* Ag3Cu3Cs2S4 (space group P-1, no. 2): ML-r2SCAN+rVV10 predicted band gap Eg 1.54 eV
* Sc2TaC2 (space group P-3m1): ML-r²SCAN predicted band gap Eg 0.00 eV
* Ta3Si4N9 (space group P-6m2, no. 187): ML-r²SCAN predicted band gap Eg 0.00 eV
* PbTlRh3S2 (space group R-3m, no. 166): ML-r²SCAN predicted band gap Eg 0.00 eV